Values estimated by a neural network (not calculations)

the Zr₃In/SiGe(110) interface was studied in ML-r²SCAN, where its interface energy E_int equals -0.45 J/m2.
Within ML-r²SCAN, LaRh3 on 4H-SiC(0001) is found to have an interface energy E_int of 0.60 J/m2.
Within ML-r²SCAN, ZrIr3 on Si(001), with segregated P is found to have an interface energy E_int of -0.26 J/m2.
the ScNi₅/cadmium sulfide (101̄0) interface was studied in ML-r²SCAN, where its interface energy E_int equals -0.04 J/m2.
the Nb₃Ga₂/InGaAs₂(110) interface was studied in ML-r²SCAN, where its interface energy E_int equals 0.98 J/m2.
the ScRe₂/α-Ga₂O₃(0001) interface was studied in ML-r²SCAN, where its interface energy E_int equals -3.30 J/m2.
Within ML-r²SCAN, the NbIr/InAlAs₂(001) interface is found to have an interface energy E_int of 0.96 J/m2.
the scandium diboride/diamond(100) interface was studied in ML-r²SCAN, where its interface energy E_int equals 3.65 J/m2.
Within ML-r²SCAN, the TaSn₂/AlGaAs₂(110) interface is found to have an interface energy E_int of 0.95 J/m2.
the MoAl₅/SiGe(100) interface was studied in ML-r²SCAN, where its interface energy E_int equals 1.14 J/m2.
Within ML-r²SCAN, the ZrPd₃/H-terminated diamond(110) interface is found to have an interface energy E_int of 0.80 J/m2.
Within ML-r²SCAN, Ta2AlC on BP(110) is found to have an interface energy E_int of 1.00 J/m2.
the Ca₂In/AlGaAs₂(110) interface was studied in ML-r²SCAN, where its interface energy E_int equals -0.86 J/m2.
Within ML-r²SCAN, Ta5Sb4 on ZnSe(110) is found to have an interface energy E_int of 0.93 J/m2.
the MgLa/H-terminated diamond(110) interface was studied in ML-r²SCAN, where its interface energy E_int equals -0.07 J/m2.
Within ML-r²SCAN, the lutetium diboride/InAlAs₂(001) interface is found to have an interface energy E_int of 0.80 J/m2.